# ML estimates for known or invented materials

At the ML-r2SCAN meta-GGA level, Ba2Pd2Ga (space group Fdd2) shows a largest principal plasma frequency of 2.3 eV.
According to ML-r2SCAN meta-GGA, Hg<sub>2</sub>Ni (space group P4/mmm) has a largest principal plasma frequency of 5.7 eV.
At the ML-r2SCAN meta-GGA level, Ni<sub>5</sub>GaIn<sub>3</sub>Zr<sub>3</sub> (space group P2<sub>1</sub>2<sub>1</sub>2<sub>1</sub>) shows a largest principal plasma frequency of 2.8 eV.
According to ML-r²SCAN+rVV10, VTa<sub>3</sub>SeS<sub>7</sub> (space group R3m) has a largest principal plasma frequency of 2.4 eV.